# Neural-network predictions for known or invented materials (not calculations)

Q: What does ML-HSE06 + SOC give for the Al0.375Ga0.625As0.5625Sb0.4375/AlAs0.25P0.3125Sb0.4375 interface, coherently strained to (001)-oriented In0.3125Al0.6875As0.9375P0.0625 (remark: this method failed a lab check)?
A: The hole barrier from the first layer into the second is 0.38 eV.

Task: estimate the ML-HSE06 + SOC result for the AlAs1−xSbx (x = 0.9375)/HgxMg1−xSe (x = 0.4375) interface, coherently strained to (001)-oriented GaSb (remark: this method failed a lab check).
Answer: hole barrier from the first layer into the second 1.13 eV

Task: estimate the ML-HSE06 + SOC result for AlN/In0.1875Al0.375Ga0.4375N on ZnO(0001) (remark: this method failed a lab check).
Answer: hole barrier from the first layer into the second -0.34 eV

Task: estimate the ML-HSE06 + SOC result for the GaAs1−xSbx (x = 0.6875)/InAs interface, coherently strained to (001)-oriented GaSb (remark: this method failed a lab check).
Answer: hole barrier from the first layer into the second 0.51 eV

Q: What does ML-HSE06 + SOC give for InAs0.3125P0.6875/GaP0.875Sb0.125 on InP(001) (remark: this method failed a lab check)?
A: The hole barrier from the first layer into the second is -0.36 eV.

Q: What does ML-HSE06 + SOC give for the AlSb/GaAs1−xSbx (x = 0.6875) interface, coherently strained to (110)-oriented InP (remark: this method failed a lab check)?
A: The hole barrier from the first layer into the second is -0.14 eV.

Task: estimate the ML-HSE06 + SOC result for the CdS1−xTex (x = 0.875)/Zn0.25Cd0.5625Mg0.1875Te interface, coherently strained to (001)-oriented CdTe (remark: this method failed a lab check).
Answer: hole barrier from the first layer into the second 0.04 eV

Task: estimate the ML-HSE06 + SOC result for In0.0625Al0.6875Ga0.25As0.1875Sb0.8125/Hg0.375Zn0.125Cd0.5Se0.5625Te0.4375 on InP(001) (remark: this method failed a lab check).
Answer: hole barrier from the first layer into the second 0.42 eV

Task: estimate the ML-HSE06 + SOC result for the Ge1−xSnx (x = 0.0625)/Hg0.5Mg0.5S0.875Te0.125 interface, coherently strained to (001)-oriented GaAs (remark: this method failed a lab check).
Answer: hole barrier from the first layer into the second 1.47 eV

Q: What does ML-HSE06 + SOC give for the ZnxCd1−xSe (x = 0.1875)/Al0.4375Ga0.5625P0.1875Sb0.8125 interface, coherently strained to (001)-oriented Zn0.125Cd0.875Se (remark: this method failed a lab check)?
A: The hole barrier from the first layer into the second is -1.23 eV.

Q: What does ML-HSE06 + SOC give for the InAs/InAs1−xPx (x = 0.375) interface, coherently strained to (001)-oriented GaAs (remark: this method failed a lab check)?
A: The hole barrier from the first layer into the second is 0.21 eV.

Q: What does ML-HSE06 + SOC give for Zn0.6875Cd0.3125Se/In0.25Ga0.75As on ZnSe(001) (remark: this method failed a lab check)?
A: The hole barrier from the first layer into the second is -0.88 eV.

Task: estimate the ML-HSE06 + SOC result for the GaAs1−xSbx (x = 0.375)/AlAs1−xSbx (x = 0.875) interface, coherently strained to (001)-oriented Si (remark: this method failed a lab check).
Answer: hole barrier from the first layer into the second -0.03 eV

Task: estimate the ML-HSE06 + SOC result for the InxAl1−xAs (x = 0.4375)/AlxGa1−xAs (x = 0.0625) interface, coherently strained to (001)-oriented GaAs (remark: this method failed a lab check).
Answer: hole barrier from the first layer into the second -0.13 eV

Task: estimate the ML-HSE06 + SOC result for the In0.3125Ga0.6875As0.1875Sb0.8125/InxAl1−xAs (x = 0.3125) interface, coherently strained to (001)-oriented GaSb (remark: this method failed a lab check).
Answer: hole barrier from the first layer into the second 0.67 eV

Q: What does ML-HSE06 + SOC give for Si0.03125Ge0.875Sn0.09375/AlAs0.6875Sb0.3125 on InAs0.5P0.5(001) (remark: this method failed a lab check)?
A: The hole barrier from the first layer into the second is 0.84 eV.